Machine-learning estimates, not calculations

1. monoclinic HfO2 in P21/c, Br_O-Sc_Hf complex: ML-HSE06 (remark: shallow levels aren't counted) thermodynamic charge transition level (0/-1) from the valence band 5.42 eV
2. sapphire (Al2O3), interstitial H immediately neighbouring W occupying one Al site: estimated HSE06 (remark: shallow levels aren't counted) transition level above valence band (+3/+2) 2.85 eV
3. Si-I, nearest-neighbor pair of a Mn atom at an interstitial site and Se in place of one Si atom: ML-HSE06 (remark: shallow levels aren't counted) ε(+1/0) referenced to the valence band edge 1.05 eV
4. alpha-quartz SiO2 in P3221, B on Si's site next to Ca on Si's site: surrogate HSE06 complex binding energy, B_Si(-1) + Ca_Si(-2) → B_Si–Ca_Si(-3) -1.44 eV